Surrogate-model predictions

| Formula | Theory | Remark | Interface separation energy [J/m2] |
|---|---|---|---|
| Pm-3m LaMg(110) on P-4m2 InGaP2(112) [zincblende (110)] | surrogate r2SCAN+rVV10 | this method failed a lab check: work of separation | 2.23 |
| P6/mmm ThNi2(10-10) on P21/m In6S7(101) | surrogate r2SCAN+rVV10 | this method failed a lab check: work of separation | 2.58 |